Machine-learning estimates, not calculations

With estimated HSE06, we obtain for the first-neighbour pair formed by H at an interstitial site and W on the Hf sublattice in HfO2 (Pca21) a fixed-charge binding energy (q = -3) of 0.3 eV.